Formula & Symmetry & System & Functional & Result \\
\hline
orthorhombic In₆Fe₆Y(001) surface & Immm, no. 71 & - & ML-r²SCAN & ΔE_ads(OH) at the r²SCAN level -1.20 eV \\
NaCdAs & P4/nmm & temperature: 300 & ML-r²SCAN & isotropic average of the lattice thermal conductivity tensor at room temperature without isotopic disorder (phonon Boltzmann equation, r2SCAN meta-GGA) 1.49 W/mK \\